- Tl2CdGeS4 (space group I-42m), Vac_Tl defect: ML-DD-RSH-CAM (remark: further charges may be stable) acceptor ionization energy (0/-) 0.01 eV
- ZnAlON (space group Pmc21), Sr on Zn's site: ML-DD-RSH-CAM (remark: further charges may be stable) acceptor ionization energy (0/-) 4.62 eV
- KLa2CuS4 (space group Cmcm), Cu_K defect: ML-r2SCAN with HSE06 band edges (remark: further charges may be stable) acceptor ionization energy (0/-) 1.95 eV
- FeSbO4 (space group P-1), Sb vacancy: ML-r2SCAN with HSE06 band edges (remark: further charges may be stable) acceptor ionization energy (0/-) 1.61 eV
- Cd3Te2Se (space group Cc), Li_Cd defect: ML-r2SCAN+rVV10 with HSE06 band edges (remark: further charges may be stable) acceptor ionization energy (0/-) 0.03 eV
- Ca2Hf3S8 (space group C2/m), Sr_S defect: ML-r2SCAN with HSE06 band edges (remark: further charges may be stable) acceptor ionization energy (0/-) 2.57 eV
- Cu2MoSe4 (space group P-42m), Vac_Se defect: ML-HSE06 (remark: further charges may be stable) acceptor ionization energy (0/-) 1.57 eV
- CaAg2SiS4 (space group I222), As_S defect: ML-r2SCAN with HSE06 band edges (remark: further charges may be stable) acceptor ionization energy (0/-) 0.15 eV
- Ba2SrTeO6 (space group R-3), Se_O defect: ML-HSE06 (remark: further charges may be stable) acceptor ionization energy (0/-) 4.39 eV
- Na3AlF6 (space group Pna21), interstitial F: ML-r2SCAN with HSE06 band edges (remark: further charges may be stable) acceptor ionization energy (0/-) 2.98 eV
- Sc2Mn2Ge3Te8 (space group Pmn21), Te_Mn defect: ML-r2SCAN with HSE06 band edges (remark: further charges may be stable) acceptor ionization energy (0/-) 0.52 eV
- Ag18PdN6Se5O18 (space group P1), Br on Se's site: ML-DD-RSH-CAM (remark: further charges may be stable) acceptor ionization energy (0/-) 1.47 eV
- Al8CON6 (space group Pmn21), Vac_O defect: ML-DD-RSH-CAM (remark: further charges may be stable) acceptor ionization energy (0/-) 5.10 eV
- Sr4SbAsO (space group I4mm), Li on Sr's site: ML-r2SCAN+rVV10 with HSE06 band edges (remark: further charges may be stable) acceptor ionization energy (0/-) 0.06 eV
- germanium diselenide (space group Fdd2), B_Ge defect: ML-r2SCAN+rVV10 with HSE06 band edges (remark: further charges may be stable) acceptor ionization energy (0/-) 0.85 eV
- zinc selenide (space group P63mc), Bi_Se defect: ML-HSE06 (remark: further charges may be stable) acceptor ionization energy (0/-) 1.08 eV
- GeB2S4 (space group Cccm), N_S defect: ML-r2SCAN with HSE06 band edges (remark: further charges may be stable) acceptor ionization energy (0/-) 0.27 eV
- tungsten diselenide (space group R3m), H_i defect: ML-r2SCAN+rVV10 with HSE06 band edges (remark: further charges may be stable) acceptor ionization energy (0/-) 1.39 eV
- calcium acid pyrophosphate (space group C2/c), Li_Ca defect: ML-HSE06 (remark: further charges may be stable) acceptor ionization energy (0/-) 1.26 eV
- CuFeSiS4 (space group I-4), Sn on Fe's site: ML-r2SCAN+rVV10 with HSE06 band edges (remark: further charges may be stable) acceptor ionization energy (0/-) 1.55 eV
- Bi2O3 (space group P42/nmc), N on O's site: ML-HSE06 (remark: further charges may be stable) acceptor ionization energy (0/-) 0.98 eV
- SrZr4(AsO4)6 (space group R-3), Nb_Zr defect: ML-r2SCAN with HSE06 band edges (remark: further charges may be stable) acceptor ionization energy (0/-) 4.57 eV
- lutetium(III) telluride (space group R-3m), Mn_Te defect: ML-r2SCAN+rVV10 with HSE06 band edges (remark: further charges may be stable) acceptor ionization energy (0/-) 0.86 eV
- cadmium telluride (space group F-43m), P_Te defect: ML-r2SCAN+rVV10 with HSE06 band edges (remark: further charges may be stable) acceptor ionization energy (0/-) 0.13 eV
- ferroelectric orthorhombic zirconia, Ni_Zr defect: ML-HSE06 (remark: further charges may be stable) acceptor ionization energy (0/-) 1.07 eV
- RbCu2VS4 (space group Ama2), N_S defect: ML-r2SCAN with HSE06 band edges (remark: further charges may be stable) acceptor ionization energy (0/-) 0.74 eV
- scandium(III) sulfide (space group Fddd), Zn_Sc defect: ML-HSE06 (remark: further charges may be stable) acceptor ionization energy (0/-) 0.21 eV
- yttrium pentaphosphate (space group C2/c), N_O defect: ML-r2SCAN with HSE06 band edges (remark: further charges may be stable) acceptor ionization energy (0/-) 2.16 eV
- SrO2 (space group C2/c), N on O's site: ML-r2SCAN with HSE06 band edges (remark: further charges may be stable) acceptor ionization energy (0/-) 3.09 eV
- Ag2HgCTeSe3 (space group Pnma), Al_C defect: ML-r2SCAN+rVV10 with HSE06 band edges (remark: further charges may be stable) acceptor ionization energy (0/-) 0.25 eV
- PdSiO4 (space group C2/m), Ho incorporated on the Pd sublattice: ML-r2SCAN+rVV10 with HSE06 band edges (remark: further charges may be stable; 4f levels left out) acceptor ionization energy (0/-) 1.26 eV
- Cs4Mg3H10 (space group Cmce), Se on Mg's site: ML-HSE06 (remark: further charges may be stable) acceptor ionization energy (0/-) 3.20 eV